formula; functional; remark; separation work [J m⁻²]
monoclinic NbSe3(001)/cubic NbC(100); ML-r2SCAN+rVV10; this method failed a lab check; 0.81
orthorhombic InS(100)/cubic Li3Sb(110), lattice match 3; ML-r2SCAN+rVV10; this method failed a lab check; 0.78
orthorhombic Ca2Si(011)/cubic Si(100); ML-r2SCAN+rVV10; this method failed a lab check; 2.02
I41/a SrMoO4(001) on P-3m1 SnSe2(0001); ML-r2SCAN+rVV10; this method failed a lab check; 0.31